monoclinic C4H7BF2N2O2 (P2_1/c, monoclinic) by ML-r2SCAN+rVV10 → mh 7 m_e
hexagonal AlCOSc (P6_3mc, hexagonal), substitutional N impurity at the O site, growth conditions giving the lowest defect formation energy by ML-r2SCAN with HSE06 band edges (remark: further charges may be stable) → formation energy ΔEf with the Fermi level at the center of the bandgap 0.7 eV
monoclinic B2Se4Zn (Pc, monoclinic), (001) surface by ML-r2SCAN+rVV10 → ionisation energy 5.8 eV
hexagonal B3Cl3S3 (P6_3/m, hexagonal) by ML-r2SCAN+rVV10 → conduction-band effective mass 1.5 m_e
monoclinic K5P23Si (P2/c, monoclinic) by ML-r2SCAN+rVV10 → bulk modulus 18 GPa
Mo(110) on BaO-ended BaZrO3(001) (cubic perovskite structure) by ML-r2SCAN+rVV10 (remark: this method failed a lab check) → separation work 0.9 J m-2
1L antimonene contacted by NbN(100) by ML-r2SCAN+rVV10 with HSE06 band edges (remark: this method failed a lab check) → n-type SBH 0.5 eV
amorphous Sb9Ag91 by ML-r2SCAN+rVV10 (remark: a learned potential made the glass) → Young's modulus (Y) 55 GPa
film of Au2Pb on BP(001) by ML-DFT-r2SCAN → γ_int 0.7 J m-2
SnNbO3 (R-3), (0001) surface by ML-r2SCAN+U → ionisation energy 4.4 eV
Ga3SiCN3 (Pm) by ML-DFT-r2SCAN → r2SCAN high-frequency relative permittivity 5.6
1L ZrNCl contacted by TaS2 by ML-r2SCAN+rVV10 → unrelaxed W_sep 0.2 J m-2
tetragonal Al2La2O7Sr (I4/mmm, tetragonal), substitutional Br impurity at the O site by ML-r2SCAN with HSE06 band edges (remark: further charges may be stable) → donor level (+/0) above Ev 4.4 eV
LaFeO3(100)/In4Sn3O12(100) interface by ML-r2SCAN+rVV10 with HSE06 band edges → barrier height for holes going from the film to the substrate 1.2 eV
Rh(001)/LaPO4(001) by ML-r2SCAN+rVV10 (remark: this method failed a lab check) → separation work 1.1 J m-2
rhombohedral I6Rb4Sr (R-3c, rhombohedral) by ML-DFT-r2SCAN → conduction-band effective mass 0.4 m_e